Machine-learning estimates, not calculations

{"formula": "Pt2Si (101) [I4/mmm] on top of TiAl (101) [P4/mmm]", "xc": "ML-predicted r2SCAN+rVV10", "work of separation (WoS) [J m-2]": 3.41}